* Sc₃CrC₃ (Cm): ML-r²SCAN electrical resistivity at 300 K 77 micro-ohm cm
* MgAlSbTe (R3m), (11-20) surface, from the bulk band edges: ML-r²SCAN+rVV10 E_vac − E_VBM 5.3 eV
* BaScPuO6 (P-31c): ML-r²SCAN hole effective mass 3 m_0
* FePd (101) on InF₃ (0001): ML-r²SCAN+rVV10 with HSE06 band edges (remark: this method failed a lab check) n-type Schottky barrier height 1.0 eV